Learned estimates of DFT results for known or invented materials (not calculations)

Calculations on Mo3Si on diamond(110) with ML-r2SCAN with HSE06 band edges (remark: this method failed a lab check) yield a φBn of 4.3 eV.
Calculations on Sr5Nd2Y2Al2O14 (P2_1/c, monoclinic) with ML-r2SCAN yield a G of 59 GPa.